{"compound": "orthorhombic Cd2GeAs4(001) on top of tetragonal ZrO2(100)", "method": "ML-r²SCAN+rVV10 with HSE06 band edges", "valence band offset (Cd2GeAs4 relative to ZrO2) [eV]": 3.03}